Output of a DFT surrogate for possibly hypothetical materials (not simulated directly):

| compound | space group | case | theory | remark | result |
|---|---|---|---|---|---|
| Li₂SiSeS₂ | Imm2 | (100) surface plane | ML-r²SCAN+rVV10 | - | ionization potential 5.83 eV |
| PbSnO₃/CaHfO₃ heterostructure (substrate: SrTiO₃(001)) | - | - | an ML model of a dielectric-dependent hybrid + SOC | this method failed a lab check | band offset CBM(CaHfO₃) − CBM(PbSnO₃) 2.74 eV |
| CuCoTe₆ | R3̄ | - | ML-r²SCAN+rVV10 | - | elastic shear modulus 29.6 GPa |
| NaHf₂CrS₂O₇ | P1̄ | (110) surface plane, from the bulk band edges | ML-HSE06 | - | ionization potential 5.98 eV |
| SrTl(111)/BaTiF₆(101̄0) stack | - | - | ML-r²SCAN+rVV10 with HSE06 band edges | this method failed a lab check | electron barrier height 0.47 eV |
| Tl₄In₂Co₉P₃ | P2/m | - | ML-r2SCAN | - | estimated band gap Eg 0.00 eV |
| Pd₆PtAg₂ | C2/m | - | ML-r2SCAN | - | ħω_p 4.29 eV |
| CuInO₂ | R3̄m | - | ML-r2SCAN | - | incompressibility 139 GPa |
| Ti5BeSb2 | I4/mcm | (110) surface | an ML model of the study of adsorption in HSE06 (starting from r²SCAN's structures) | - | ΔE_ads(CO) at the HSE06 level -3.22 eV |
| glassy Zr–Hf–La–Y–O (15.4 at.% Zr, 13 at.% Hf, 3.8 at.% La, 2.1 at.% Y and 65.7 at.% O) | - | - | ML-r2SCAN | a learned potential made the glass | total dielectric constant (electronic + ionic) 22.0 |
| NaMg3AlTe5 | P2 | - | ML-r²SCAN+rVV10 | - | incompressibility 32.0 GPa |
| Fd-3m C(111) on C2/c BaGeO3(10-1) | - | - | ML-r²SCAN+rVV10 | this method failed a lab check | work of separation 1.30 J/m² |
| glassy Si–Zr–B–P–O (13 at.% Si, 11 at.% Zr, 4.7 at.% B, 4.7 at.% P and 66.7 at.% O) | - | - | ML-r2SCAN | a learned potential made the glass | total dielectric constant (electronic + ionic) 7.6 |
| L12 Co₃Al | - | (111) surface plane | ML-r2SCAN | - | NH₃ adsorption energy (r2SCAN) -0.87 eV |
| CdSe/Al₀.₈₇₅In₀.₁₂₅Sb heterostructure (substrate: GaSb(001)) | - | - | ML-HSE06 + SOC | this method failed a lab check | band offset CBM(In₀.₁₂₅Al₀.₈₇₅Sb) − CBM(CdSe) 1.26 eV |
| NbMo₆Se₈ | P1 | - | ML-HSE06 | - | estimated band gap Eg 0.07 eV |
| AgMn4(AsO4)6 | P-1 | - | ML-r2SCAN | without LO-TO splitting | top zone-centre optical mode 951 1/cm |
| Li₂CdAl | Pmma | - | ML-HSE06 | - | estimated band gap Eg 0.00 eV |
| glassy ZrAsTeSe (atomic ratio Zr:As:Te:Se = 34:7:15:44) | - | - | ML-r2SCAN | a learned potential made the glass | total dielectric constant (electronic + ionic) 22.0 |
| glassy Al–La–Y–Hf–O–N (24.9 at.% Al, 9.2 at.% La, 6.1 at.% Y, 3.5 at.% Hf, 34.3 at.% O and 22 at.% N) | - | - | ML-r²SCAN with HSE06's shift | a learned potential made the glass; this method failed a lab check | estimated band gap energy by the Tauc method 3.95 eV |
| Ba3ScRhBi4 | Cm | - | ML-r2SCAN | - | incompressibility 32.6 GPa |
| Sr₂Zn₂As₃ | C2/m | C replacing As | ML-HSE06 | further charges may be stable | E(+/0) - E_VBM 0.03 eV |
| NaBa₂GaO₄ | Pnma | temperature: 300 | ML-r2SCAN | - | mean κ_lat at 300 K with no phonon–isotope scattering (r2SCAN phonon BTE) 1.56 W m-1 K-1 |
| R32 Ni3Se2(10-11) on P21/m Pt6Si5(001) | - | - | ML-r²SCAN+rVV10 | this method failed a lab check | work of separation 1.80 J/m² |